Output of a DFT surrogate (not simulated directly).

Task: estimate the ML-r2SCAN+rVV10 result for orthorhombic BiSeBr [Pnma, no. 62].
Answer: hole mass 1.29 m_e

Task: estimate the ML-r2SCAN meta-GGA result for orthorhombic ordered Rb₀.₅Li₀.₅Ge₃P₃ [Pbam, no. 55].
Answer: hole mass 0.98 m_e

Q: What does ML-r2SCAN meta-GGA give for rhombohedral K₃Tl₃SnO₈ [R3̄m, no. 166]?
A: The hole mass is 2.69 m_e.

Task: estimate the ML-r2SCAN+rVV10 result for monoclinic La₂AlSe₅ [P2₁/c, no. 14].
Answer: hole mass 1.31 m_e

Task: estimate the ML-r2SCAN+rVV10 result for triclinic C₁₆H₁₂N₂Sn₃ [P1̄, no. 2].
Answer: hole mass 4.5 m_e

Q: What does ML-r2SCAN meta-GGA give for Li2Ho2Mg6Hg9Se19 [P21/m]?
A: The hole mass is 0.99 m_e.

Task: estimate the ML-r2SCAN meta-GGA result for cubic CoMgCr₄S₈ [F4̄3m, no. 216].
Answer: hole mass 3.8 m_e

Task: estimate the ML-r2SCAN meta-GGA result for trigonal BaSrCrRuO₆ [P3m1, no. 156].
Answer: hole mass 4.0 m_e

Q: What does ML-r2SCAN+rVV10 give for triclinic C₂H₅Cd₂N₅O₈S₂ [P1̄, no. 2]?
A: The hole mass is 8.8 m_e.

Task: estimate the ML-r2SCAN+rVV10 result for orthorhombic SrYCuSe₃ [Pnma, no. 62].
Answer: hole mass 0.95 m_e

Task: estimate the ML-r2SCAN+rVV10 result for RbHoS2 [R-3m].
Answer: hole mass 0.87 m_e

Q: What does ML-r2SCAN meta-GGA give for monoclinic ZnH₂Se₂O₈ [P2₁/c, no. 14]?
A: The hole mass is 5.7 m_e.

Q: What does ML-r2SCAN+rVV10 give for W2MoSe2S4 [P3m1]?
A: The hole mass is 0.87 m_e.

Task: estimate the ML-r2SCAN+rVV10 result for monoclinic Rb₂Ge₃Br₈ [C2/m, no. 12].
Answer: hole mass 5.0 m_e

Task: estimate the ML-r2SCAN+rVV10 result for tetragonal KSi₃GeBP₃F₂₇ [I4₁, no. 80].
Answer: hole mass 16.7 m_e

Q: What does ML-r2SCAN+rVV10 give for Ca8(OH)14Te·H2O [Cm]?
A: The hole mass is 5.6 m_e.

Q: What does ML-r2SCAN+U give for TiMn2Mo2O8 [P3121]?
A: The hole mass is 5.5 m_e.

Q: What does ML-r2SCAN meta-GGA give for monoclinic Fe₅H₂₀C₁₅N₁₂O₁₆ [Pc, no. 7]?
A: The hole mass is 19.0 m_e.

Task: estimate the ML-r2SCAN meta-GGA result for Fr2RbInF6 [Fm-3m].
Answer: hole mass 7.5 m_e

Task: estimate the ML-r2SCAN+rVV10 result for monoclinic C₃H₆BrLiN₂ [P2₁/c, no. 14].
Answer: hole mass 6.0 m_e

Task: estimate the ML-r2SCAN meta-GGA result for orthorhombic Rb₄Mg₂PbSi [Amm2, no. 38].
Answer: hole mass 1.24 m_e

Q: What does ML-r2SCAN+rVV10 give for LaDyO2Cl2 [Pmma]?
A: The hole mass is 2.29 m_e.

Q: What does ML-r2SCAN+rVV10 give for NaPbAuS2 [P2/c]?
A: The hole mass is 0.56 m_e.

Q: What does ML-r2SCAN meta-GGA give for cubic Rb₂BiAgF₆ [Fm3̄m, no. 225]?
A: The hole mass is 1.00 m_e.

Task: estimate the ML-r2SCAN+rVV10 result for CsPCl4 [C2/m].
Answer: hole mass 5.0 m_e

Task: estimate the ML-r2SCAN+U result for monoclinic Ca₂MnGeO₆ [P2₁/c, no. 14].
Answer: hole mass 3.11 m_e

Q: What does ML-r2SCAN meta-GGA give for trigonal CsLuNb₆F₁₈ [P3̄1c, no. 163]?
A: The hole mass is 8.0 m_e.

Q: What does ML-r2SCAN meta-GGA give for YNb3(PO4)6 [R3]?
A: The hole mass is 14.4 m_e.

Task: estimate the ML-r2SCAN meta-GGA result for cubic CdF₃ [Im3̄, no. 204].
Answer: hole mass 2.88 m_e

Q: What does ML-r2SCAN+rVV10 give for (SF6)(F2) [C2/m]?
A: The hole mass is 13.9 m_e.

Q: What does ML-r2SCAN meta-GGA give for monoclinic CrSi₃₁O₆₄ [C2, no. 5]?
A: The hole mass is 29.4 m_e.

Task: estimate the ML-r2SCAN+rVV10 result for triclinic Cs₂LiMgVZnS₆ [P1̄, no. 2].
Answer: hole mass 3.3 m_e